Machine-learning estimates, not calculations

According to ML-predicted r2SCAN+rVV10, a monoclinic NbSb2 (001)/tetragonal Ir3Si (001) junction has a separation work of 4.5 J/m2. At the ML-predicted r2SCAN+rVV10 level, the Au (111)/TiB (101) (FeB structure) interface (remark: this method has passed no lab check, and failed one on pairs that react) shows an ideal work of separation (W_sep) of 2.9 J/m2. At the ML-predicted r2SCAN+rVV10 level, a cubic TiC (100)/B27-TiB (001) junction shows a separation work of 4.9 J/m2. According to ML-predicted r2SCAN+rVV10, a cubic HfPdSn (110)/rhombohedral CuInO2 (01-12) junction has a separation work of 2.3 J/m2.